Estimates, from a fitted model

# ML-estimated thermal conductivity [W/(m K)]; ML-estimated formation enthalpy per atom [eV/at.]
CrK$_{9}$Ge$_{2}$ClO$_{11}$, 1.24, -2.02
S₄SrTe, 1.02, -0.81
YbSiS$_{3}$, 1.61, -1.52
Y$_{3}$Te$_{4}$, 2.26, -1.61
Pd$_{2}$MnS$_{4}$, 4.02, -0.51
Sc1.17Yb0.83Si2O7, 5.1, -3.52
LiAlS2, 10.4, -1.50
In$_{1.88}$Si$_{0.0034}$Sb$_{0.1086}$S$_{3}$, 1.33, -0.69
Ni$_{2}$CdCs$_{6}$O$_{6}$, 0.67, -1.37
Lu1.1Yb0.9Si2O7, 4.89, -3.53
CoTiAs, 10.1, -0.81
KGd(WS4)2, 1.50, -1.04
Cs17Zr2 (R-3m), 3.99, 0.02
Bi$_{2}$CuMg$_{2}$Cs$_{4}$Cl$_{16}$, 0.485, -1.72
AgNa$_{3}$As$_{4}$Se$_{8}$, 0.61, -0.48
W$_{2}$CoLa$_{2}$Ca$_{2}$O$_{12}$, 2.13, -2.88